ML-r2SCAN predicts that Mn8CoNiPt6 (Ama2) has an estimated energy gap of 0.00 eV.

ML-r2SCAN+rVV10 gives Ac5SnTe4 (I4/m) an intraband plasma frequency of 3.81 eV.

ML-r2SCAN+rVV10 predicts that a Na(110)/ZnO(10−10) stack (remark: this method failed a lab check) has a separation work of 1.04 J/m2.

ML-HSE06 predicts that Cs2HgSnSe4 (P-1) has an estimated energy gap of 2.45 eV.

ML-r2SCAN predicts that La2Al3Fe3Co3Sn10Ir (P-4m2) has a ΔH_f of -0.21 eV/atom.

an ML model of a dielectric-dependent hybrid + SOC gives the BaZr0.75Hf0.25O3/CaHfO3 heterojunction grown on LaInO3(001) (remark: this method failed a lab check) a conduction band offset ΔE_c (positive if lower in BaZr0.75Hf0.25O3) of 1.18 eV.

ML-r2SCAN+rVV10 gives the CuCl(OH) bilayer (remark: this method failed a lab check) a work of adhesion (W_ad) of 0.449 J/m2.

ML-r2SCAN+rVV10 predicts that glassy Te-Ba (33 at.% Ba, balance Te) (remark: a learned potential made the glass) has a density of 5.41 g/cm^3.

ML-r2SCAN predicts that Mg3Ag2Al7 (R-3m) has an intraband plasma frequency of 5.95 eV.

ML-r2SCAN+rVV10 predicts that glassy scandium tin aluminum oxide (Sc0.68Sn0.22Al0.1O1.61) (remark: a learned potential made the glass) has an elastic modulus of 138 GPa.

ML-r2SCAN+rVV10 with HSE06 band edges gives monolayer PbI2 on NiSi2(111) (remark: this method failed a lab check) an n-type Schottky barrier height of 0.23 eV.

ML-r2SCAN predicts that K2PbF6 (P-3m1) has a hole effective mass m_h* of 8.4 mₑ.

ML-HSE06+D3 predicts that Zn2MnSe3 (Cc) (remark: without LO-TO splitting) has a top zone-centre optical mode of 239 cm⁻¹.

ML-HSE06 + SOC gives the InGaAs (In fraction 0.8125)/Al0.9375Ga0.0625As0.25Sb0.75 heterojunction grown on InP(001) (remark: this method failed a lab check) a valence band offset ΔE_v (positive if lower in Al0.9375Ga0.0625As0.25Sb0.75) of -0.19 eV.

ML-r2SCAN+rVV10 predicts that ZnIn3Ir2N5 (P-43m) has a compression modulus of 182 GPa.

ML-r2SCAN predicts that neutral V_N in Ba12P6N (R-3) (N-rich) has a defect formation enthalpy ΔH_f of 2.03 eV.

an ML model of the study of a defect (r2SCAN+rVV10, against HSE06's band edges) gives H_i in TlDy4In3Se8 (R-3m) (remark: further charges may be stable) a formation energy of the defect with the Fermi level at mid-gap, under growth conditions that favour it of 1.04 eV.

ML-r2SCAN predicts that the ZrSc–a-ZrO2 interface (remark: a learned potential made the glass; this method failed a lab check) has a Φ_m,eff of 3.63 eV.

ML-r2SCAN+rVV10 predicts that a Re(0001)/TiSi(210) stack (remark: this method failed a lab check) has a separation work of 4.21 J/m2.

ML-r2SCAN+rVV10 gives Ti9In2Sb15Te6Au7 (P4mm) a ΔH_f of -0.40 eV/atom.

ML-r2SCAN gives Ce2ZrO6 (C2/c) a G-modulus of 68 GPa.

an ML model of a learned potential gives glassy silicon strontium yttrium oxide (Si0.43Sr0.3Y0.27O1.565) a density of 3.88 g/cm^3.

ML-HSE06 + SOC gives the InGaAs (In fraction 0.75)/In0.4375Al0.5625As0.5625Sb0.4375 heterojunction grown on InP(001) (remark: this method failed a lab check) a valence band offset ΔE_v (positive if lower in In0.4375Al0.5625As0.5625Sb0.4375) of -0.20 eV.

ML-HSE06 + SOC predicts that the AlGaAs (Al fraction 0.1875)/In0.3125Al0.1875Ga0.5P heterojunction grown on GaAs(110) (remark: this method failed a lab check) has a conduction band offset ΔE_c (positive if lower in Al0.1875Ga0.8125As) of 0.16 eV.